These calculated values have been blurred a little, so none is exact.

In the approximate DFT-r2SCAN description of Sn replacing Al, Ga or In at the interface of In₀.₅Al₀.₅As grown on (001) In₀.₅Ga₀.₅As (1.44×10¹⁴ cm⁻²), the partitioning energy (bulk In₀.₅Al₀.₅As minus bulk In₀.₅Ga₀.₅As) is 0.18 eV.
We consider carbon substituted for arsenic or phosphorus at the interface between In₀.₅Ga₀.₅P and the GaAs(001) substrate (1.56×10¹⁴ cm⁻²), for which the approximate DFT-HSE06 partitioning energy (bulk In₀.₅Ga₀.₅P minus bulk GaAs) is about 0.26 eV.
Next is H as an interstitial at the interface of AlN on GaN(0001) (2.85×10¹⁴ per cm²), where approximate DFT-r2SCAN puts the partitioning energy (bulk AlN minus bulk GaN) at about -0.05 eV.
Approximate DFT-HSE06 predicts the relative solute energy in bulk Si₀.₇₅Ge₀.₂₅ (solute in bulk Si taken as zero) for the Si₀.₇₅Ge₀.₂₅/Si(110) interface containing Br interstitials (1.19×10¹⁴ cm⁻²) (remark: another sort of site lies lower; the alloy is an ordered stand-in) to be about 0.0 eV.
The short answer is that the approximate DFT-HSE06 partitioning energy (bulk In₀.₅Al₀.₅As minus bulk In₀.₅Ga₀.₅As) for Mn replacing Al, Ga or In at the interface of In₀.₅Al₀.₅As grown on (001) In₀.₅Ga₀.₅As (1.44×10¹⁴ cm⁻²) is about 0.01 eV.
Method: approximate DFT-HSE06; property: relative solute energy in bulk Si₀.₅Ge₀.₅ (solute in bulk Si taken as zero); structure: N in place of Ge or Si at the interface of Si0.5Ge0.5 on Si(111) (1.95×10¹⁴ per cm²) (remark: another sort of site lies lower; the alloy is an ordered stand-in); value: about 0.13 eV.
For Al in place of Ge or Si at the interface of Si0.75Ge0.25 on Si(110) (1.19×10¹⁴ per cm²) (remark: the alloy is an ordered stand-in), we find the approximate DFT-r2SCAN relative solute energy in bulk Si₀.₇₅Ge₀.₂₅ (solute in bulk Si taken as zero) to be -0.16 eV.
What does approximate DFT-r2SCAN give for the relative solute energy in bulk Si₀.₅Ge₀.₅ (solute in bulk Ge taken as zero) of substitutional P on Ge or Si sites at the Si₀.₅Ge₀.₅/Ge(001) interface (1.55×10¹⁴ cm⁻²) (remark: the alloy is an ordered stand-in)? -0.1 eV.
In the approximate DFT-HSE06 description of Mg substituting for Ge or Si at the Si₀.₇₅Ge₀.₂₅/Si(001) heterointerface (1.69×10¹⁴ cm⁻²) (remark: the alloy is an ordered stand-in), the relative solute energy in bulk Si₀.₇₅Ge₀.₂₅ (solute in bulk Si taken as zero) is -0.3 eV.
The value we adopt for the approximate DFT-HSE06 transfer energy from bulk Si to bulk Ge of the Ge/Si(111) heterojunction with H incorporated interstitially at the interface (1.95×10¹⁴ cm⁻²) is about -0.1 eV.
With exchange and correlation described by approximate DFT-HSE06, the energy to move the impurity from the Si₀.₇₅Ge₀.₂₅ interior to the silicon interior for Ga in place of Ge or Si at the interface of Si on Si0.75Ge0.25(001) (1.66×10¹⁴ per cm²) (remark: the alloy is an ordered stand-in) is about 0.1 eV.
